Estimates, from a fitted model

Columns: ML-estimated band gap [eV]; ML-estimated bulk modulus [GPa]; ML-estimated enthalpy of formation [eV/atom]; ML-estimated thermal conductivity [W/(m K)]; ML-estimated characteristic Debye temperature [K]
Ge0.03Ti0.97O2: 3.23 210 -3.2 6.2 725
Bi2HgCl2O11: 3.84 44 -0.48 0.91 218
K0.94Na0.06SnP (space group P63mc): 1.09 32 -0.45 1.98 255
ZnS0.1O0.9: 2.93 130 -1.7 11.2 410
AgGaSe6Si2: 2.46 37 -0.57 0.72 213
B0.03Si0.97: 1.02 100 -0.02 33.6 601
BaGa2SiSe6: 2.82 40 -1.1 0.65 220
NaYBa0.7Mg0.3Se3: 2.78 42 -2.0 1.34 236